These calculated values have been blurred a little, so none is exact

approximate HSE run on 4H-carborundum, Ge–B defect pair (Ge_Si–B_C) finished: association energy for B_C⁰ + Ge_Si⁰ → (B_C–Ge_Si)⁰ (positive = bound) = -0.03 eV
approximate HSE run on monoclinic HfO2 (P21/c), C on O's site next to Zr on Hf's site finished: (+3/+4) thermodynamic transition level above the valence band edge = 2.45 eV